Estimates from a network trained on simulations for real and hypothetical materials (not simulated directly)

With ML-DFT-r2SCAN, we obtain for Ba2LaNbO6 (No. 14) a hole mass of 4.5 m_e.

Calculations on Nb4N4Cl8 (No. 86) with ML-r2SCAN+rVV10 yield a hole mass of 3.6 m_e.

With ML-DFT-r2SCAN, we obtain for Fe2Te2MoH3AuO15 (P3m1) a hole mass of 7.4 m_e.

With ML-r2SCAN, without spin-orbit coupling, averaged at 300 K, over all directions, we obtain for MgGe2O5 (Cmcm) a mean hole mass of 2.00 mₑ.

Calculations on Ba2MnO3 (No. 139) with ML-r2SCAN+U yield a hole mass of 3.8 m_e.

Calculations on K2ZrF6 (No. 71) with ML-DFT-r2SCAN yield a hole mass of 12.3 m_e.

With ML-r2SCAN+rVV10, we obtain for C12H24HgI2O6 (No. 12) a hole mass of 4.2 m_e.

Calculations on Na2ZnCrF7 (No. 100) with ML-DFT-r2SCAN yield a hole mass of 17.9 m_e.

Calculations on C28H32ClNaN8Se4 (No. 82) with ML-r2SCAN+rVV10 yield a hole mass of 14.3 m_e.

Calculations on Sc3Bi3SbPS12 (No. 6) with ML-r2SCAN+rVV10 yield a hole mass of 1.72 m_e.

With ML-r2SCAN+rVV10, we obtain for C6H3N2OBr (No. 2) a hole mass of 4.5 m_e.

Calculations on Ba3Hf2VO9 (No. 12) with ML-r2SCAN+U+rVV10 yield a hole mass of 5.4 m_e.